Values estimated by a neural network for possibly hypothetical materials (not first-principles results)

* tetragonal magnesium fluoride [#136]: ML-r2SCAN meta-GGA vibrational Helmholtz energy A_vib at 200 K 53 meV/atom